Machine-learning estimates, not calculations

{"compound": "GaN", "system": "interstitial W (W(i)) diffusion, charge state +4", "method": "surrogate HSE06", "migration barrier [eV]": 1.6}
{"compound": "monoclinic HfO2", "system": "F–N complex (F(i)–N(i))", "method": "ML-predicted HSE06", "E_bind for neutral defects (isolated defects minus complex) [eV]": 2.26}
{"compound": "bixbyite In2O3", "space_group": "Ia-3", "system": "Ca–Cd complex (Ca(In)–Cd(In))", "method": "estimated HSE06", "E_bind for (Ca(In)–Cd(In)) (q = +1) from Ca(In) (q = 0) + Cd(In) (q = +1) (isolated defects minus complex) [eV]": 0.9}
{"compound": "Si3N4", "space_group": "P63/m", "system": "C migration by the interstitial mechanism, β-phase, charge 0", "method": "ML-estimated r2SCAN", "migration barrier [eV]": 1.14}
{"compound": "AlAs", "space_group": "F-43m", "system": "N migration by the vacancy mechanism, zinc-blende, on As's site, paired with a vacancy of As, charge +1", "method": "ML-predicted HSE06", "migration barrier [eV]": 2.73}
{"compound": "TeZn", "system": "Nb–Se complex (Nb(Zn)–Se(Te))", "method": "ML-HSE06", "remark": "shallow levels aren't counted", "charge-state transition level (+/0) referenced to the VBM [eV]": 1.27}
{"compound": "wurtzite AlN", "space_group": "P63mc", "system": "Mg on Al's site next to interstitial Be", "method": "surrogate HSE06", "remark": "shallow levels aren't counted", "charge-state transition level (+/-) referenced to the VBM [eV]": 4.51}
{"compound": "hafnon (HfO4Si)", "system": "B–Ge complex (B(Si)–Ge(Hf))", "method": "ML-predicted HSE06", "E_bind for (B(Si)–Ge(Hf)) (q = 0) from B(Si) (q = 0) + Ge(Hf) (q = 0) (isolated defects minus complex) [eV]": 0.37}